Q: What does ML-HSE06 give for a Ga2SrF8(001) slab [I422, no. 97] (from the bulk band edges)?
A: The electron affinity is 3.12 eV.

Task: estimate the ML-HSE06 result for the (101) surface of ZnTcF6 [P-1] (from the bulk band edges).
Answer: electron affinity 5.50 eV

Q: What does ML-HSE06 give for a MnY6I10(101) slab [P-1, no. 2] (from the bulk band edges)?
A: The electron affinity is 3.34 eV.

Q: What does ML-r2SCAN give for the (011) surface of H3BrN2O9 [Cccm] (from the bulk band edges)?
A: The electron affinity is 4.54 eV.